Surrogate-model predictions

Compound & Symmetry & System & Method & Result \\
\hline
zinc-blende InP & F-43m & nearest-neighbor pair of Ga replacing a P atom and Cd at an In site & surrogate HSE06 & binding energy with the Fermi level at mid-gap 0.62 eV \\
HfZrO4 & Pc & single H interstitial and Ga substituting for Hf on neighbouring sites, an ordered alloy & estimated HSE06 & binding energy of the neutral pair 5.02 eV \\
MgO & Fm-3m & Se on the O sublattice and one Na atom in place of a host Mg atom on neighbouring sites & estimated HSE06 & binding energy in the neutral charge state 1.59 eV \\
quartz (SiO2) & P3221 & P on Si's site next to interstitial Cr & estimated HSE06 & binding energy (positive if they attract) (Fermi level at the valence band's top) -2.09 eV \\